Approximate values from a learned model for possibly hypothetical materials.

According to ML-r²SCAN+rVV10 with HSE06 band edges, C2/m CoGe(001) on R3m InSe(0001), fit 2 (remark: this method failed a lab check) has a Schottky barrier height for electrons of 0.15 eV.
At the ML-r²SCAN+rVV10 with HSE06 band edges level, ErAs (100) on top of GaSb (100) (remark: this method failed a lab check; 4f levels left out) shows a Schottky barrier height for electrons of 0.85 eV.
At the ML-r²SCAN+rVV10 with HSE06 band edges level, Pt (111) on top of PbSe (110) (remark: this method failed a lab check) shows a Schottky barrier height for electrons of -0.08 eV.
At the ML-r²SCAN+rVV10 with HSE06 band edges level, Pd13Te3 (100) on top of monoclinic Al2O3 (100) (remark: this method failed a lab check) shows a Schottky barrier height for electrons of 2.77 eV.
According to ML-r²SCAN+rVV10 with HSE06 band edges, NbAs (001) on top of CdZnTe2 (100) [zincblende (110)] (remark: this method failed a lab check) has a Schottky barrier height for electrons of 0.56 eV.
According to ML-r²SCAN+rVV10 with HSE06 band edges, HfN (100) on top of YCuO2 (11-20) (remark: this method failed a lab check) has a Schottky barrier height for electrons of 0.97 eV.
According to ML-r²SCAN+rVV10 with HSE06 band edges, Ta2Se3 (10-1) on top of ZnSnP2 (110) (remark: this method failed a lab check) has a Schottky barrier height for electrons of 0.97 eV.
According to ML-r²SCAN+rVV10 with HSE06 band edges, Ti5Al2C3 (0001) on top of CuScS2 (11-20) (remark: this method failed a lab check) has a Schottky barrier height for electrons of 0.35 eV.
At the ML-r²SCAN+rVV10 with HSE06 band edges level, Au (110) on top of Ag2ZnSiS4 (010) (remark: this method failed a lab check) shows a Schottky barrier height for electrons of 1.56 eV.
At the ML-r²SCAN+rVV10 with HSE06 band edges level, Zr5Te4 (110) on top of SrAu2O4 (101) (remark: this method failed a lab check) shows a Schottky barrier height for electrons of 1.01 eV.
According to ML-r²SCAN+rVV10 with HSE06 band edges, PtSe2 (0001) on top of InGaZnO4 (11-20) (remark: this method failed a lab check) has a Schottky barrier height for electrons of 1.29 eV.
At the ML-r²SCAN+rVV10 with HSE06 band edges level, Im-3m Mo(110) on Fm-3m ZrO2(110) (remark: this method failed a lab check) shows a Schottky barrier height for electrons of 1.01 eV.
According to ML-r²SCAN+rVV10 with HSE06 band edges, I-4 Zr3Te(100) on Pnna SnWO4(010) (remark: this method failed a lab check) has a Schottky barrier height for electrons of 0.02 eV.
At the ML-r²SCAN+rVV10 with HSE06 band edges level, V2AlC (0001) on top of InGaZnO4 (11-20) (remark: this method failed a lab check) shows a Schottky barrier height for electrons of -0.17 eV.
According to ML-r²SCAN+rVV10 with HSE06 band edges, MgAu (100) on top of InSe (0001) [P63/mmc] (remark: this method failed a lab check) has a Schottky barrier height for electrons of 0.11 eV.
According to ML-r²SCAN+rVV10 with HSE06 band edges, Cu (111) on top of AlGaN2 (100) [wurtzite (11-20)] (remark: this method failed a lab check) has a Schottky barrier height for electrons of 2.08 eV.
According to ML-r²SCAN+rVV10 with HSE06 band edges, CoSn (10-10) on top of KMgF3 (100) (remark: this method failed a lab check) has a Schottky barrier height for electrons of 4.11 eV.
According to ML-r²SCAN+rVV10 with HSE06 band edges, NiSb2 (101) on top of cubic LaAlO3 (110) (remark: this method failed a lab check) has a Schottky barrier height for electrons of 1.48 eV.
At the ML-r²SCAN+rVV10 with HSE06 band edges level, NiB (110) on top of Rb2Se3 (010) (remark: this method failed a lab check) shows a Schottky barrier height for electrons of 0.33 eV.
According to ML-r²SCAN+rVV10 with HSE06 band edges, WC (11-20) on top of Sr3Sn2O7 (100) (remark: this method failed a lab check) has a Schottky barrier height for electrons of -0.08 eV.
According to ML-r²SCAN+rVV10 with HSE06 band edges, Cu15Si4 (100) on top of polar orthorhombic ZrO2 (100) (remark: this method failed a lab check) has a Schottky barrier height for electrons of 1.23 eV.
At the ML-r²SCAN+rVV10 with HSE06 band edges level, Pt (110) on top of BaO2 (110) (remark: this method failed a lab check) shows a Schottky barrier height for electrons of 1.70 eV.
At the ML-r²SCAN+rVV10 with HSE06 band edges level, Au (111) on top of Ba5Ta4O15 (0001) (remark: this method failed a lab check) shows a Schottky barrier height for electrons of 2.25 eV.
According to ML-r²SCAN+rVV10 with HSE06 band edges, MoC (10-10) on top of RbTbSe2 (10-14) (remark: this method failed a lab check; 4f levels left out) has a Schottky barrier height for electrons of 1.09 eV.
According to ML-r²SCAN+rVV10 with HSE06 band edges, ScTe (10-13) on top of Cu2O (110) (remark: this method failed a lab check) has a Schottky barrier height for electrons of 0.52 eV.
According to ML-r²SCAN+rVV10 with HSE06 band edges, TbAs (100) on top of t-ZrO2 (001) (remark: this method failed a lab check; 4f levels left out) has a Schottky barrier height for electrons of 1.16 eV.
According to ML-r²SCAN+rVV10 with HSE06 band edges, Fm-3m TiN(100) on Im-3 IrP3(110) (remark: this method failed a lab check) has a Schottky barrier height for electrons of 1.13 eV.
At the ML-r²SCAN+rVV10 with HSE06 band edges level, Cu2SnTe3 (101) on top of GaP (100) (remark: this method failed a lab check) shows a Schottky barrier height for electrons of 1.40 eV.
According to ML-r²SCAN+rVV10 with HSE06 band edges, Ru7B3 (10-10) on top of B6P (0001) (remark: this method failed a lab check) has a Schottky barrier height for electrons of 1.44 eV.
At the ML-r²SCAN+rVV10 with HSE06 band edges level, TiSi2 (010) [Cmcm] on top of cubic ZrO2 (110), lattice match 2 (remark: this method failed a lab check) shows a Schottky barrier height for electrons of 0.89 eV.
At the ML-r²SCAN+rVV10 with HSE06 band edges level, Co2Si (100) on top of SrMoO4 (001) (remark: this method failed a lab check) shows a Schottky barrier height for electrons of 0.86 eV.
According to ML-r²SCAN+rVV10 with HSE06 band edges, P4/mmm CoPt(100) on P4/nmm TmOI(001) (remark: this method failed a lab check; 4f levels left out) has a Schottky barrier height for electrons of 1.08 eV.